Machine-learning estimates for possibly hypothetical materials (not first-principles results).

ML-r²SCAN run on amorphous boron silicon oxynitride (Si/(B+Si) = 0.3, N/(N+O) = 0.82) (remark: a learned potential made the glass) finished: static k value = 6.17
ML-r²SCAN run on cubic Rh3Cu in Pm-3m finished: plasma frequency = 6.87 eV
ML-r2SCAN+rVV10 with HSE06 band edges run on Co (0001) contact to 1L PtS2 (remark: this method failed a lab check) finished: n-type barrier height = 1.18 eV
ML-HSE06 with spin–orbit coupling run on Al0.25Ga0.75As/In0.625Al0.375As0.75P0.25 on AlAs(001) (remark: this method failed a lab check) finished: band offset VBM(first layer) − VBM(second layer) = -0.01 eV